1. ML WSe2–a-Ti0.9Sn0.1O2 interface: ML-r²SCAN with hybrid band edges (remark: a learned potential made the glass; this method failed a lab check) electron injection barrier -0.4 eV
2. GaN–a-Lu0.9Ca0.1O1.45 interface: ML-r²SCAN with hybrid band edges (remark: a learned potential made the glass; this method failed a lab check) electron injection barrier 1.3 eV
3. ML MoS2–a-Hf0.7Al0.3O1.13N0.48 interface: ML-r²SCAN with hybrid band edges (remark: a learned potential made the glass; this method failed a lab check) electron injection barrier 1.9 eV
4. GaN–a-Sn0.9Al0.1O1.95 interface: ML-r²SCAN with hybrid band edges (remark: a learned potential made the glass; this method failed a lab check) electron injection barrier -1.0 eV
5. Si–a-Ti0.7Ge0.3O2 interface: ML-r²SCAN with hybrid band edges (remark: a learned potential made the glass; this method failed a lab check) electron injection barrier 0.5 eV
6. Ge–a-SiSe2 interface: ML-r²SCAN with hybrid band edges (remark: a learned potential made the glass; this method failed a lab check) electron injection barrier 2.1 eV
7. amorphous Nb0.9N0.1O2.4 on 4H-SiC: ML-r²SCAN with hybrid band edges (remark: a learned potential made the glass; this method failed a lab check) electron injection barrier -0.2 eV
8. GaN–a-Hf0.6Sc0.4O1.5 interface: ML-r²SCAN with hybrid band edges (remark: a learned potential made the glass; this method failed a lab check) electron injection barrier 1.7 eV